ML-DFT (r2SCAN) gives BiZnRbSb (space group P6_3mc) a predicted band gap of 0.00 eV.
ML-DFT (r2SCAN) gives Pd4CaSr2Si3 (space group P-4m2) a predicted band gap of 0.00 eV.